| compound | symmetry | case | theory | remark | result |
|---|---|---|---|---|---|
| Cu2MgSnS4 | I-42m | Mn on Sn's site | ML-r2SCAN with HSE06 band edges | further charges may be stable | (0/1-) defect level above the top of the valence band 0.82 eV |
| a-Al0.44Zn0.37Ti0.14Ga0.05O1.38 | - | - | ML-r2SCAN+rVV10 | a learned potential made the glass | formation energy per atom (E_form) -2.66 eV atom⁻¹ |
| LiBS2 | Pna21, no. 33 | Li_{S}, growth conditions most conducive to defect formation | ML-r2SCAN+rVV10 with HSE06 band edges | further charges may be stable | E_form (E_F at midgap) 3.28 eV |
| CeZnAs(10-10) | P63/mmc, no. 194 | - | ML-RPBE | - | ΔE_OH* (RPBE) -1.74 eV |
| HfTa5C2O | P1 | (11-1) surface | ML-DFT-r2SCAN | - | surface energy per unit area 2.67 J m-2 |
| junction between Zn0.0625Ca0.9375S0.6875Se0.3125 and AlxGa1−xAs (x = 0.5), (001) orientation, at the in-plane lattice constant of GaAs | - | - | ML-HSE06 + SOC | this method failed a lab check | valence band offset ΔE_v (positive if lower in the second layer) -1.50 eV |
| Os(0001)/NaTaO3(001) interface | - | - | ML-r2SCAN+rVV10 with HSE06 band edges | - | Schottky barrier Φ_n 0.59 eV |
| CsRb3Mg2I8 | Pm | - | ML-r2SCAN+rVV10 | - | conduction-band effective mass 0.36 mₑ |